Machine-learning estimates, not calculations

We ran ML-estimated r²SCAN+rVV10 on Al(111) on N-ended Ta2N(0001) (ε-Fe2N structure) (remark: this method has passed no lab check, and failed one on pairs that react) and found that its separation work is 2.11 J/m2.